At the ML-r2SCAN+rVV10 level, Cd1 Ga2 S2 Se1 Te1 (Cmc2_1, No. 36) shows a mh* of 0.75 m_e.